A fitted model's guesses for materials that may not exist (not first-principles results)

ML-r²SCAN run on NaMg6Ga13Au5 [No. 25] finished: plasma frequency ω_p = 4.98 eV
ML-r²SCAN run on Ba8PdSn2 [No. 12] finished: plasma frequency ω_p = 1.29 eV
ML-r²SCAN run on Fe4MnZn3 [No. 123] finished: plasma frequency ω_p = 4.47 eV
ML-r²SCAN, from the Fermi surface run on SiSe4 [R-3m] finished: ⟨ω_p⟩ = 2.44 eV
ML-r²SCAN run on Y2Pd4NbAs3 [C2/m] finished: plasma frequency ω_p = 2.03 eV
ML-r²SCAN run on BaPdPtGa [P-3m1] finished: plasma frequency ω_p = 4.55 eV
ML-r²SCAN run on Pd3LiBi4 [P2/m] finished: plasma frequency ω_p = 5.49 eV
ML-r²SCAN run on La6Rh3Zn [P21/m] finished: plasma frequency ω_p = 1.73 eV
ML-r²SCAN, from the Fermi surface run on Sc7Sb2Pd8 [R3m] finished: ⟨ω_p⟩ = 2.44 eV
ML-r²SCAN run on Fe4RuRh3 [No. 123] finished: plasma frequency ω_p = 4.23 eV
ML-r²SCAN run on Ca4HfGa4Cu4Pt2 [I4/mmm] finished: plasma frequency ω_p = 3.63 eV
ML-r²SCAN run on Rh11Sb3 [Amm2] finished: plasma frequency ω_p = 2.78 eV